Output of a DFT surrogate for materials that may not exist

When the (10-1) monoclinic BaS2 surface [#15] (from the bulk band edges) is calculated with ML-hybrid DFT (HSE06), the electron affinity (EA) is 2.34 eV.

When cubic Ba4Fe3ScO9 [#223] (evaluated at temperature T = 300 K) is calculated with ML-DFT (r2SCAN), the median phonon mean free path for heat conduction is 30.9 nm.